Predictions of a model fitted to DFT for known or invented materials (not simulated directly).

When Ta22Nb3Cr2W (space group C2/m) is calculated with ML-r2SCAN meta-GGA, the rigidity modulus is 63 GPa.
When α-Al (111) on a rhombohedral RbSmO2 (10-14) substrate, fit 2 is calculated with ML-r2SCAN+rVV10 (remark: this method failed a lab check), the separation work is 0.8 J/m².
When Gd(SO4)(OH) (space group P21/c) is calculated with ML-r2SCAN meta-GGA, the mh is 7 m0.
When the GaSb0.625As0.375/In0.75Al0.25As0.25P0.75 heterojunction, pseudomorphic on InAs(001) is calculated with ML-HSE06+SOC (remark: this method failed a lab check), the conduction band step from GaAs0.375Sb0.625 to In0.75Al0.25As0.25P0.75 is 0.1 eV.
When the (10-1) surface of Ba2MgMoO6 (space group P21/c) is calculated with an ML model of the study of adsorption in HSE06+D4 (starting from r2SCAN's structures), the E_ads(H) from HSE06+D4 is -0.9 eV.
We ran ML-r2SCANh on Rb8ZrMo6O24 (space group C2/m) and found that its predicted band gap is 5.4 eV.
We ran ML-r2SCAN with HSE06's shift on amorphous BaO-GeO2-Ta2O5 (molar ratio 71.4:20.5:8.1) (remark: a learned potential made the glass; this method failed a lab check) and found that its predicted Tauc optical gap is 4.8 eV.
We ran an ML model of the study of adsorption in HSE06+D4 (starting from r2SCAN's structures) on Th2CAs(0001) (space group P63/mmc, no. 194) and found that its E_ads(H) from HSE06+D4 is -1.2 eV.
We ran ML-r2SCAN+U on NiAlO(AsO4) (space group Pnma) and found that its average electron effective mass is 0.4 m0.
When MgHgZnAs2 (space group P21/m, no. 11) is calculated with ML-r2SCAN+rVV10, the compression modulus is 58 GPa.
We ran ML-r2SCAN+rVV10 with HSE06 band edges on substitutional samarium on the strontium site (Sm(Sr)) in Sr6SeS5 (space group C2/m, no. 12) (in the growth environment that most promotes this defect) (remark: further charges may be stable) and found that its formation energy with the Fermi level at midgap is -1.0 eV.
We ran ML-r2SCAN meta-GGA on Ta at infinite dilution in Ni (space group Fm-3m, no. 225) and found that its solution energy relative to the elemental solute is -1.0 eV.